Estimated by a model fitted to DFT

the NiAl(110)–YF3(001) interface was studied in ML-estimated r2SCAN+rVV10 (remark: this method failed a lab check: a work of adhesion's change between two substrates), where its separation work equals 0.6 J m⁻². Within ML-estimated r2SCAN+rVV10, an YRh2(110)/Zn3Mo2O9(001) stack (remark: this method failed a lab check: work of separation) is found to have an ideal work of separation (W_sep) of 2.3 J m⁻².